## Sc$_{3}$Te (P4/mmm)
ML-HSE06 results
estimated E$_{gap}$: 0.00 eV

## TiLaClF$_{6}$ (Pnma)
ML-HSE06 results
estimated E$_{gap}$: 4.38 eV

## Gd$_{9}$Te$_{3}$H$_{15}$RuC$_{8}$O$_{11}$ (Ccce)
ML-HSE06 results
estimated E$_{gap}$: 2.30 eV

## Cd$_{16}$Zn$_{7}$P$_{2}$Te$_{23}$ (P1)
ML-HSEsol results
estimated E$_{gap}$: 1.25 eV

## Sc$_{5}$Tl$_{4}$NaSe$_{10}$ (I4/mcm)
ML-HSE06 results
estimated E$_{gap}$: 1.09 eV

## Ti$_{4}$ZrBa$_{5}$O$_{15}$ (P4/mmm)
ML-HSE06 results
estimated E$_{gap}$: 3.22 eV

## Ti$_{8}$RhGa$_{7}$O$_{28}$ (P1)
ML-HSE06 results
estimated E$_{gap}$: 3.54 eV

## Ta$_{4}$Co$_{3}$Sb$_{8}$Rh (Pmma)
ML-HSE06 results
estimated E$_{gap}$: 0.00 eV

## SbAlGeSe$_{4}$ (P2$_{1}$)
ML-HSE06 results
estimated E$_{gap}$: 1.87 eV

## Pr$_{4}$B$_{4}$O$_{11}$F$_{2}$ (C2/c)
ML-HSE06 results
remark: 4f levels left out
estimated E$_{gap}$: 6.90 eV

## Fe$_{8}$Ta$_{8}$Sr$_{3}$Sb$_{8}$S$_{3}$ (Cmc2$_{1}$)
ML-HSE06 results
estimated E$_{gap}$: 0.00 eV

## AlBiF$_{7}$ (P2$_{1}$/c)
ML-HSE06 results
estimated E$_{gap}$: 1.99 eV

## In$_{2}$TiZr$_{5}$N$_{10}$ (P-1)
ML-HSE06 results
estimated E$_{gap}$: 1.81 eV

## ZnGe$_{2}$O$_{2}$Nb$_{2}$ (R-3m)
ML-HSE06+D3 results
estimated E$_{gap}$: 0.00 eV

## FeMnH$_{4}$ (Cmmm)
ML-HSE06 results
estimated E$_{gap}$: 0.65 eV

## C$_{10}$H$_{6}$F$_{4}$I$_{2}$N$_{2}$S (P-1)
ML-HSE06 results
estimated E$_{gap}$: 3.44 eV

## AuZr$_{3}$C (Cmcm)
ML-HSE06 results
estimated E$_{gap}$: 0.00 eV

## MgK$_{2}$Cl$_{4}$ (I4/mmm)
ML-HSE06 results
estimated E$_{gap}$: 6.37 eV

## Sc2Te3 (P-3m1)
ML-HSE06 results
estimated E$_{gap}$: 1.02 eV

## Y5Sc2Bi4PdO18 (P-1)
ML-HSE06 results
estimated E$_{gap}$: 2.05 eV

## SnGe$_{2}$Al$_{2}$ (C2/m)
ML-HSE06 results
estimated E$_{gap}$: 0.00 eV

## Np$_{2}$OBr$_{8}$ (Immm)
ML-G0W0 with spin-orbit coupling results
estimated E$_{gap}$: 2.26 eV

## Sr3GeCl2 (Immm)
ML-HSE06 with spin-orbit coupling results
estimated E$_{gap}$: 0.27 eV

## ZrLuCN (P4/mmm)
ML-HSE06 results
estimated E$_{gap}$: 0.00 eV